Machine-learning estimates, not calculations

Task: estimate the ML-predicted r2SCAN+rVV10 result for PrHg(110) [Pm3̄m]/ZrRh₃(110) [Pm3̄m].
Answer: separation work 3.8 J/m^2

Task: estimate the ML-predicted r2SCAN+rVV10 result for Ca₂Nb₂O₇(110) [Fd3̄m]/Sr₂PdO₃(001) [Immm].
Answer: separation work 1 J/m^2

Q: What does ML-predicted r2SCAN+rVV10 give for TiAl₃(001) [I4/mmm]/NiSi₂(111) [Fm3̄m]?
A: The separation work is 2.9 J/m^2.

Q: What does ML-predicted r2SCAN+rVV10 give for NiB(111) [Cmcm]/Nb₂C(100) [Pnma]?
A: The separation work is 3.6 J/m^2.

Task: estimate the ML-predicted r2SCAN+rVV10 result for Pm-3m TiRe(110) on P63/mcm Ti5Si3(10-10).
Answer: separation work 5.4 J/m^2

Q: What does ML-predicted r2SCAN+rVV10 give for Fm-3m LaN(100) on Fm-3m CaS(100)?
A: The separation work is 0.5 J/m^2.

Task: estimate the ML-predicted r2SCAN+rVV10 result for Mo₅Ge₃(101) [I4/mcm]/Ti₃Se₄(101̄0) [P6₃/m].
Answer: separation work 2.1 J/m^2

Task: estimate the ML-predicted r2SCAN+rVV10 result for Sc₂C(011̄1) [P3̄m1]/Ag(111) [Fm3̄m].
Answer: separation work 1.9 J/m^2

Task: estimate the ML-predicted r2SCAN+rVV10 result for P42/mnm MnO2(100) on I4/mcm RbN3(001).
Answer: separation work 0.7 J/m^2

Task: estimate the ML-predicted r2SCAN+rVV10 result for SiC(111)B [F4̄3m]/SrMg₂N₂(0001) [P3̄m1].
Answer: separation work 2.7 J/m^2

Q: What does ML-predicted r2SCAN+rVV10 give for SiC(110) [F4̄3m]/As₂Se₃(010) [P2₁/c]?
A: The separation work is 1.4 J/m^2.

Q: What does ML-predicted r2SCAN+rVV10 give for the C-ended Ti₃AlC(001)/Bi(0001) interface (remark: this method has passed no lab check, and failed one on pairs that react)?
A: The ideal work of separation (W_sep) is 1.6 J/m^2.

Task: estimate the ML-predicted r2SCAN+rVV10 result for P21/c Pt5Se4(001) on P63/mmc Ti2GaC(0001).
Answer: separation work 3.6 J/m^2

Task: estimate the ML-predicted r2SCAN+rVV10 result for Hf(101̄1) [P6₃/mmc]/Mo₅Ge₃(110) [I4/mcm].
Answer: separation work 4 J/m^2

Q: What does ML-predicted r2SCAN+rVV10 give for Ni(001) on LiGaO2(100) (β-NaFeO2 structure) (remark: this method failed a lab check: a work of adhesion's change between two substrates)?
A: The ideal work of separation (W_sep) is 2.2 J/m^2.

Task: estimate the ML-predicted r2SCAN+rVV10 result for LaAsTe(101) [Pnma]/CsF(100) [Fm3̄m].
Answer: separation work 0.6 J/m^2